Machine-learning estimates, not calculations

| Compound | Symmetry | Case | Theory | Result |
|---|---|---|---|---|
| 2H-WS2 | P6_3/mmc | Sc-C pair (Sc(W)–C(S)) | surrogate HSE06 | complex binding energy (energy cost of separating the pair) for C(S)^{×} + Sc(W)′ ⇌ (C(S)-Sc(W))′ 0.39 eV |
| HfZrO4 | Pc | Hf-In pair (Hf(i)–In(Zr)), compositionally ordered alloy | surrogate HSE06 | complex binding energy (energy cost of separating the pair) for In(Zr)′ + Hf(i)′′ + e⁻ ⇌ (In(Zr)-Hf(i))′′′′ 0.35 eV |